1. La2CuZnSi2 [P4/mmm]: ML-r2SCAN plasma frequency 3.03 eV
2. indium(101)/quartz-structured germanium dioxide (0001) interface: ML-r²SCAN+rVV10 with HSE06 band edges electron barrier 0.19 eV